Estimates, from a fitted model

# ML-estimated polycrystalline bulk modulus [GPa]; ML-estimated Young's modulus [GPa]
Rh0.75Nb0.25As0.98, 162, 195
TiPdCl6, 13.7, 22.2
LiMn12C9, 182, 252
Cd2SiH2O5, 76, 75
Pr6Si5, 69, 92
Mg4Ga2N, 72, 123
ordered Rb0.5Na0.5Br, 16.3, 21.2
Ni2Mo3C0.7N0.3, 330, 344
CaN7Si4Yb, 181, 291
Y2HgSe4, 61, 53
TiSnTe, 76, 116
CsSe, 13.7, 17.1
LiYCuGe3Fe2, 102, 130
Nd0.2La0.8CoO2.982, 158, 199
HfMnGa, 130, 178
MgPt, 134, 152
Re0.15Mo0.85B2, 299, 488
CaN1.95O0.05, 83, 80
La2Pb2S7, 54, 69
ErSb3H12, 14.3, 24.4
HfC3, 178, 265
Yb2Cl3, 32.9, 46.4
O3SmTb, 150, 179
SrGa3Pd2, 92, 110